Surrogate-model predictions

## dihafnium sulfide (0001)/monoclinic bismuth vanadate (11-1) interface
surrogate r²SCAN+rVV10 results
remark: this method failed a lab check: work of separation
work of separation: 3.46 J m⁻²

## F-43m CdTe(100) on F-43m YNiBi(100)
surrogate r²SCAN+rVV10 results
work of separation: 1.51 J m⁻²

## actinium dihydride (110)/tantalum disulfide (0001) interface
surrogate r²SCAN+rVV10 results
work of separation: 2.03 J m⁻²

## aluminum (001)/rhenium diboride (11−20) interface
surrogate r²SCAN+rVV10 results
remark: this method has passed no lab check, and failed one on pairs that react
work of separation: 3.81 J m⁻²

## lead sulfide (110)/barium bismuthate (010) interface
surrogate r²SCAN+rVV10 results
work of separation: 0.83 J m⁻²

## calcium magnesium nitride (0001)/lead sulfide (100) interface
surrogate r²SCAN+rVV10 results
work of separation: 0.79 J m⁻²

## R-3m SnSb2Te4(0001) on Pmc21 AlGaN2(100) [wurtzite (11-20)]
surrogate r²SCAN+rVV10 results
work of separation: 0.48 J m⁻²

## aluminum arsenide (100)/strontium hafnate (010) interface
surrogate r²SCAN+rVV10 results
work of separation: 1.87 J m⁻²

## vanadium dihydride (111)/ZrNi3 (0001) interface
surrogate r²SCAN+rVV10 results
work of separation: 3.16 J m⁻²

## copper (001)/strontium molybdate (112) interface
surrogate r²SCAN+rVV10 results
remark: this method failed a lab check: a work of adhesion's change between two substrates
work of separation: 0.83 J m⁻²

## IrGe (001)/Ca2Ga2O5 (010) interface
surrogate r²SCAN+rVV10 results
remark: this method failed a lab check: work of separation
work of separation: 1.58 J m⁻²

## silver (111)/Ge2ON2 (100) interface
surrogate r²SCAN+rVV10 results
remark: this method failed a lab check: work of separation
work of separation: 2.1 J m⁻²

## Fm-3m HfN(100) on Pna21 MgSiN2(100)
surrogate r²SCAN+rVV10 results
remark: this method failed a lab check: work of separation
work of separation: 2.17 J m⁻²

## Bi(0001) on KCl(110) (rock salt structure)
surrogate r²SCAN+rVV10 results
remark: this method failed a lab check: a work of adhesion's change between two substrates
work of separation: 0.23 J m⁻²

## HfW2 (100)/chrome carbide (001) interface
surrogate r²SCAN+rVV10 results
work of separation: 5.5 J m⁻²

## Ti5Se4 (100)/YNi2 (110) interface
surrogate r²SCAN+rVV10 results
work of separation: 1.91 J m⁻²

## titanium (0001)/Zr-terminated calcium zirconate (010) interface
surrogate r²SCAN+rVV10 results
remark: this method failed a lab check: a work of adhesion's change between two substrates
work of separation: 2.43 J m⁻²

## nickel oxide (100)/Mg3NF3 (100) interface
surrogate r²SCAN+rVV10 results
work of separation: 2.27 J m⁻²

## I4/m Ti5Se4(110) on Fm-3m CdO(100)
surrogate r²SCAN+rVV10 results
remark: this method failed a lab check: work of separation
work of separation: 1.82 J m⁻²

## AgMg(110) on Ti-ended PbTiO3(100) (tetragonal perovskite structure)
surrogate r²SCAN+rVV10 results
remark: this method failed a lab check: a work of adhesion's change between two substrates
work of separation: 1.31 J m⁻²

## germanium (110)/sodium sulfide (110) interface
surrogate r²SCAN+rVV10 results
work of separation: 0.84 J m⁻²

## platinum (100)/TmAu (100) interface
surrogate r²SCAN+rVV10 results
work of separation: 5.21 J m⁻²

## tantalum carbide (100)/strontium sulfide (100) interface
surrogate r²SCAN+rVV10 results
remark: this method failed a lab check: work of separation
work of separation: 0.63 J m⁻²

## Im-3m Mo(110) on Pm-3m YAg(110)
surrogate r²SCAN+rVV10 results
work of separation: 3.18 J m⁻²

## TiRu (111)/GaO2H (100) interface
surrogate r²SCAN+rVV10 results
remark: this method failed a lab check: work of separation
work of separation: 1.73 J m⁻²

## copper (100)/KLaO2 (10-14) interface
surrogate r²SCAN+rVV10 results
remark: this method failed a lab check: work of separation
work of separation: 0.75 J m⁻²

## Pm-3m ErMg(100) on Cmmm BiTi8O7(010)
surrogate r²SCAN+rVV10 results
work of separation: 2.52 J m⁻²

## P63/mmc Mg(10-10) on Pm-3n Nb3Ge(100)
surrogate r²SCAN+rVV10 results
work of separation: 2.49 J m⁻²

## niobium disilicide (10-10)/calcium sulfide (100) interface
surrogate r²SCAN+rVV10 results
remark: this method failed a lab check: work of separation
work of separation: 1.22 J m⁻²

## Cmcm SnSe(010) on R-3c AlF3(10-11)
surrogate r²SCAN+rVV10 results
work of separation: 0.21 J m⁻²

## SrCuAs (10-10)/rubidium calcium fluoride (100) interface
surrogate r²SCAN+rVV10 results
work of separation: 0.55 J m⁻²

## NdMg2 (111)/cobalt monosilicide (111) interface
surrogate r²SCAN+rVV10 results
work of separation: 3.57 J m⁻²